ML-r²SCAN with HSE06 band edges gives interstitial H in Sr2InTaO6 in C2/m (in the growth that favours it most) (remark: further charges may be stable) a formation energy with Fermi level in mid gap of 1.06 eV. ML-r²SCAN+rVV10 predicts that La1 Te3 Zr1 in C2/m has a bulk modulus of 49.0 GPa. an ML model of the study of adsorption in HSE06+D4 (starting from r²SCAN+rVV10's structures) gives manganese silicon telluride(0001) in P-31c an adsorption energy of CO by HSE06+D4 of -0.52 eV. ML-r²SCAN+rVV10 predicts that La8As3PTe4 in R-3m has an estimated band gap of 0.00 eV. ML-DFT-r2SCAN predicts that Ba3 Ge1 Mg1 N4 in Pnna has a static permittivity of 22.7. ML-r²SCAN+rVV10 gives the Tl(0001)/lithiophosphate-structured Li₃PO₄(110) interface (remark: this method failed a lab check) a work of separation of 0.29 J/m². ML-DFT-r2SCAN gives Ir₃Nb deposited on a-SiO₂ (remark: a learned potential made the glass; this method failed a lab check) an effective work function of 4.53 eV. ML-DFT-r2SCAN predicts that amorphous SiO₂/HfO₂ with a dipole layer of Ta oxide (10.9×10¹⁴ cations/cm²) (remark: a learned potential made the glass; this method failed a lab check; the HfO2 is largely crystalline) has a threshold shift of -0.220 V. ML-DFT-r2SCAN predicts that Cs2 K4 O5 Zn2 in P4₂/mnm has a mean electron mass of 0.44 electron masses. ML-DFT-r2SCAN gives Cs1 Li3 S5 Y2 in Cmcm a shear modulus of 29.2 GPa. ML-r²SCAN+rVV10 gives Ta(110) on Ta3N5(110) (pseudobrookite structure) (remark: this method failed a lab check) a work of separation of 3.03 J/m². ML-r²SCAN with HSE06 band edges predicts that the Mgᵢ defect in Mg1 S3 Zn2 in Cc (remark: further charges may be stable) has a transition level above valence band (+1/0) of 3.26 eV. ML-DFT-r2SCAN gives the (101) surface of FrLiMoO4 in Cc a surface energy of 0.28 J/m². ML-DFT-r2SCAN gives Au1 Ge3 Ni4(010) in Cm a surface energy of 1.37 J/m². ML-DFT-r2SCAN predicts that Hf1 Mn1 Ni4 Si2 in R-3m has an energy of formation of -0.53 eV per atom. ML-DFT-r2SCAN predicts that amorphous Si₀.₆₆Y₀.₃₄O₁.₃₃N₀.₃₃ (remark: a learned potential made the glass) has an estimated gap with tail states of 3.81 eV. ML-DFT-r2SCAN gives Ge5 N6 Pb1 V12 in P-62m a shear modulus of 78 GPa. ML-r²SCAN+rVV10 with HSE06 band edges predicts that Sb₂S₃(100) covered by tetragonal GeO₂(100) has a valence offset (film less substrate) of -2.98 eV. ML-DFT-r2SCAN predicts that the V_Ge (q = 0) defect in potassium monogermanide in I4₁/acd (Ge-rich) has a defect formation energy of 1.55 eV. ML-r²SCAN+rVV10 gives amorphous Al₂O₃/La₂O₃-doped GeO₂ (9.5 mol% Al₂O₃ and 2.2 mol% La₂O₃) (remark: a learned potential made the glass) a formation energy of -2.01 eV/atom. ML-DFT-r2SCAN gives Mn deposited on a-ZrO₂, with 7 O/nm² at the interface (remark: a learned potential made the glass) a unrelaxed work of separation of 2.84 J/m². ML-DFT-r2SCAN predicts that C2 In1 Ni1 Ta3 in Pm-3m has a resistivity at 300 K of 56 μΩ cm. ML-r²SCAN+rVV10 with HSE06 band edges gives the Se_Li defect in Li3 Sb1 Se3 in Pna2₁ (defect formation energy minimized over growth conditions) (remark: further charges may be stable) a formation energy with Fermi level in mid gap of 1.49 eV. ML-DFT-HSE06 gives the (001) surface of SrNi2O5 in Pmmn (from the bulk band edges) an ionization potential of 4.47 eV.